| formula | space group | case | functional | remark | result |
|---|---|---|---|---|---|
| ScCdIn | No. 186 | - | ML-DFT-r2SCAN | - | formation enthalpy -0.39 eV per atom |
| Pt$_2$Si(112)/AlNbO$_4$(001) stack | - | - | ML-r2SCAN+rVV10 with HSE06 band edges | this method failed a lab check | n-type Schottky barrier 1.14 eV |
| Pn-3m Cu2O(110) on Pm-3m RbCl(110), fit 2 | - | - | ML-r2SCAN+rVV10 with HSE06 band edges | - | VBO (Cu$_2$O − RbCl) 3.01 eV |
| amorphous Al50Ir44Si6 oxide | - | - | ML-DFT-HSE06 | a learned potential made the glass | estimated gap with tail states 4.01 eV |
| Cs$_3$Ir$_2$O$_8$(10$\bar{1}$4) | No. 166 | - | ML-DFT-r2SCAN | - | workfunction 4.74 eV |
| Nb3VAs6 | P6322 | (10-12) surface | ML-DFT-r2SCAN | - | workfunction 4.63 eV |
| Al$_2$VO$_4$(AsO$_4$) | No. 119 | - | ML-DFT-HSE06 | - | estimated energy band gap 4.79 eV |
| InTiWN2 | P3m1 | neutral N vacancy, N-rich | ML-DFT-r2SCAN | - | E$_{form}$ 1.85 eV |
| CaLa$_2$TiO | No. 123 | - | ML-r2SCAN+rVV10 | - | plasma frequency ω$_p$ 2.56 eV |
| fcc platinum | - | dilute Ru impurity | ML-DFT-r2SCAN | - | solution enthalpy referenced to the pure solute element -0.08 eV |
| amorphous zirconium barium oxide (Zr$_{0.87}$Ba$_{0.13}$O$_{1.87}$) | - | - | ML-r2SCAN+rVV10 | a learned potential made the glass | formation energy per atom -3.64 eV per atom |
| Mo$_3$SnO$_6$ | No. 148 | - | ML-DFT-r2SCAN | - | bulk resistivity at room temperature 83 micro-ohm cm |